Estimates, from a fitted model

Columns: ML-estimated thermal conductivity [W/(m K)]; ML-estimated volume per atom [Å³]; ML-estimated incompressibility [GPa]; ML-estimated formation enthalpy per atom [eV/atom]; ML-estimated linear thermal expansion coefficient [ppm/K]
Cu₃NbS₃.₂₉Se₀.₇₁: 2.88, 20.6, 44.7, -0.69, 11.3
Ag₂S₀.₉Se₀.₁: 0.272, 19.35, 60, -0.12, 21.2
Sm₂C₃N₆: 4.13, 13.94, 92, -0.81, 11.4
AgAs2: 3.97, 20.9, 65, 0.01, 15.5
HgTa₂S₅: 1.76, 21.1, 46.8, -0.94, 11.2
CaPd(CO3)2: 5.0, 11.46, 87, -1.84, 13.2
Be₀.₃Cd₀.₇Te: 1.88, 29.7, 47.7, -0.47, 7.3
Ca4GdCr3O10 (space group Cm): 2.28, 12.14, 148, -3.02, 10.4
TbScS3: 1.50, 21.0, 84, -2.28, 11.8
IrNdO₃ (space group Pnma, No. 62): 5.1, 12.20, 196, -2.32, 7.5
AlSr₄AsO₈: 1.72, 13.80, 108, -2.99, 11.6
Zr₀.₉Ti₀.₁CoSb: 11.9, 18.46, 134, -0.77, 8.5
Mn₃Ge₂Te₆: 1.60, 27.6, 28.3, -0.34, 12.5
Ce3Fe5O12: 4.33, 12.54, 143, -2.57, 8.8
Hf₃Ru₀.₃Ni₂.₇Sb₄: 2.62, 18.71, 124, -0.65, 10.6
Ti₀.₉₆₅As₀.₀₀₂₇P₀.₀₆₅₃O₁.₉₆₇: 4.23, 11.23, 185, -3.23, 7.2
InSbTe₃: 0.52, 31.4, 33.4, -0.24, 17.7
BaSr₀.₉Ca₀.₁ZrTiO₆: 2.93, 13.25, 147, -3.53, 9.5
C₅.₄O₀.₆Cl₆: 1.73, 19.19, 9.5, -0.12, 34.0
As₀.₇₅N₀.₂₅: 7.7, 19.48, 40.7, 0.11, 15.8
EuCe₂Se₄: 1.04, 26.9, 63, -2.24, 13.1
I₂Pt: 2.54, 32.3, 21.7, -0.16, 22.5
Fe₃Si₂S₂ (space group R3̄m, No. 166): 5.6, 13.28, 122, -0.44, 12.4
Sr₀.₁₅Ba₀.₈₅O: 1.30, 20.4, 77, -2.88, 16.0
BiMnTi: 4.38, 19.74, 70, -0.20, 15.1
Cs₂Te₂O₇: 1.75, 18.10, 45.5, -1.47, 19.4
FeSb₄: 2.09, 23.4, 79, -0.05, 13.9
GeCl₂: 1.57, 26.0, 19.2, -0.91, 28.2
ZnH2: 5.01, 11.14, 23.2, 0.04, 22.7
Nd₂Si₂N₇: 6.1, 12.84, 137, -1.17, 7.7
PbY₂S₄: 1.39, 23.8, 65, -1.84, 12.1
AuNa₂AgO₂: 1.64, 17.51, 45.4, -0.92, 21.0